Machine-learning estimates, not calculations

## P6/mmm NdGa2 (10-11) grown on R3m MoS2 (0001)
surrogate r2SCAN+rVV10 results
remark: this method failed a lab check: work of separation
work of separation: 0.8 J/m²

## Pm-3m TiRu(110) on P63/mmc Ti(10-10)
surrogate r2SCAN+rVV10 results
work of separation: 4.6 J/m²

## P6/mmm NbB2(10-11) on P212121 BaGeO3(001)
surrogate r2SCAN+rVV10 results
remark: this method failed a lab check: work of separation
work of separation: 0.9 J/m²

## Aem2 Bi2TeO5 (100) grown on Pm-3m CsCl (100)
surrogate r2SCAN+rVV10 results
work of separation: 0.2 J/m²

## I4/mcm Mo5Si3 (110) grown on I4/m Nb5Se4 (100)
surrogate r2SCAN+rVV10 results
work of separation: 1.5 J/m²

## Pbcn FeAl3Si2 (100) grown on F-43m AlSb (100)
surrogate r2SCAN+rVV10 results
remark: this method failed a lab check: work of separation
work of separation: 1.4 J/m²

## Fm-3m ThN(111) on I41/amd Sn(101)
surrogate r2SCAN+rVV10 results
work of separation: 2.7 J/m²

## I4/mcm Ir3Si (101) grown on P6/mmm ScB2 (10-11)
surrogate r2SCAN+rVV10 results
work of separation: 4.4 J/m²

## P-3m1 ZrTe2 (0001) grown on P21/c BaO2H2 (001)
surrogate r2SCAN+rVV10 results
remark: this method failed a lab check: work of separation
work of separation: 0.3 J/m²

## P42/mnm Ti2N (110) grown on I41/amd YPO4 (100)
surrogate r2SCAN+rVV10 results
remark: this method failed a lab check: work of separation
work of separation: 1.7 J/m²

## Fm-3m Cu (100) grown on P21/m TaSe3 (10-1)
surrogate r2SCAN+rVV10 results
work of separation: 0.9 J/m²

## Rh (111)/N-terminated Ta2N (−12−11) interface
surrogate r2SCAN+rVV10 results
remark: this method has passed no lab check, and failed one on pairs that react
work of separation: 4.5 J/m²

## P4/nmm CaHCl(001) on Fm-3m CaS(100)
surrogate r2SCAN+rVV10 results
work of separation: 0.2 J/m²

## Fm-3m HfN (100) grown on Fd-3m LaRh2 (111)
surrogate r2SCAN+rVV10 results
work of separation: 2.4 J/m²

## CuZn (110)/WSi2 (110) interface
surrogate r2SCAN+rVV10 results
remark: this method has passed no lab check, and failed one on pairs that react
work of separation: 2.9 J/m²

## P63/m Nb3S4(10-10) on Pm-3m PrHg(110)
surrogate r2SCAN+rVV10 results
work of separation: 1.7 J/m²

## Pm-3m NbO (100) grown on Fm-3m Co2MnSn (111)
surrogate r2SCAN+rVV10 results
work of separation: 4.3 J/m²

## Fd-3m Si(110) on P-3m1 Pr2O2Se(01-11)
surrogate r2SCAN+rVV10 results
work of separation: 1.4 J/m²

## Aem2 Bi2TeO5 (100) grown on F-43m AlAs (100)
surrogate r2SCAN+rVV10 results
work of separation: 0.9 J/m²

## Pm-3m TmTl(111) on P-6m2 TaN(11-20)
surrogate r2SCAN+rVV10 results
work of separation: 3 J/m²

## Fm-3m Rh(110) on Cmc21 SrBi2Ta2O9(100)
surrogate r2SCAN+rVV10 results
remark: this method failed a lab check: work of separation
work of separation: 1.9 J/m²

## Pnma GeSe(100) on F-43m YNiBi(100)
surrogate r2SCAN+rVV10 results
work of separation: 1.1 J/m²

## Fm-3m Rh (110) grown on P6/mmm YCu5 (11-21)
surrogate r2SCAN+rVV10 results
work of separation: 4 J/m²

## I4/mcm Ir3Si(101) on P63/mmc Zr2N2S(0001)
surrogate r2SCAN+rVV10 results
remark: this method failed a lab check: work of separation
work of separation: 2.4 J/m²